Estimated by a model fitted to DFT

| compound | space group | system | functional | remark | result |
|---|---|---|---|---|---|
| diamond cubic Si | - | Mg–Mn complex (Mg<sub>Si</sub>–Mn<sub>i</sub>) | ML-predicted HSE06 | shallow levels aren't counted | (+1/0) thermodynamic transition level above the valence band edge 0.5 eV |
| beta-Ga<sub>2</sub>O<sub>3</sub> | - | Li–Se complex (Li<sub>Ga</sub>–Se<sub>O</sub>) | ML-estimated HSE06 | shallow levels aren't counted | (+2/0) thermodynamic transition level above the valence band edge 2.07 eV |
| 4H-SiC | - | migration of the Co<sub>C</sub>–V<sub>C</sub> pair, charge state +2 | surrogate r²SCAN | - | migration barrier 4.12 eV |
| HfZrO<sub>4</sub> | Pc, #7 | Al–W complex (Al<sub>Hf</sub>–W<sub>Hf</sub>), chemically ordered alloy | surrogate HSE06 | - | binding energy for neutral defects (positive = bound) 2.77 eV |